A fitted model's guesses for real and hypothetical materials (not first-principles results).

With ML-r2SCAN+rVV10 with HSE06 band edges, we obtain for tin(100) deposited on ruthenium monosilicide (100) (remark: this method failed a lab check) a Schottky barrier height for electrons of 0.4 eV.
With ML-r2SCAN+rVV10 with HSE06 band edges, we obtain for Cmcm NiB(010) on Fddd RuGa2(010) (remark: this method failed a lab check) a Schottky barrier height for electrons of 0.8 eV.